Estimates, from a fitted model

entry: NaSrLuSe₃ | ML-estimated hardness | 1.4 GPa